Approximate values: calculated results with some random noise added.

Estimated solute segregation energy ΔE_seg referenced to a bulk-like site in Si for an interfacial C_Ge or C_Si defect in the Si0.75Ge0.25/Si(001) heterostructure (0.42×10¹⁴ per cm²) (remark: the alloy is an ordered stand-in) (approximate r2SCAN meta-GGA): 0.1 eV.
Q: What is the approximate HSE06 hybrid DFT segregation energy E_seg from the In0.5Al0.5As interior for N substituting for As or P at the In0.5Al0.5As/InP(001) interface (1.43×10¹⁴ per cm²)? A: about 0.2 eV.
The table lists the approximate HSE06 hybrid DFT solute segregation energy ΔE_seg referenced to a bulk-like site in Ge for an interfacial Bi_Ge or Bi_Si defect in the Ge/Si(110) heterostructure (1.59×10¹⁴ per cm²) as 0.01 eV.
We consider P in place of Ge or Si at the interface of Si0.5Ge0.5 on Si(110) (0.6×10¹⁴ per cm²) (remark: the alloy is an ordered stand-in), for which the approximate r2SCAN meta-GGA segregation energy E_seg from the Si0.5Ge0.5 interior is -0.02 eV.
According to approximate r2SCAN meta-GGA, the solute segregation energy ΔE_seg referenced to a bulk-like site in Si for Sn in place of Ge or Si at the interface of Ge on Si(001) (1.69×10¹⁴ per cm²) equals -0.07 eV.
Modelling C incorporated on the N sublattice at the AlN-on-GaN(0001) interface (2.85×10¹⁴ per cm²) with approximate r2SCAN meta-GGA, one finds that the segregation energy E_seg from the GaN interior is about 0.00 eV.
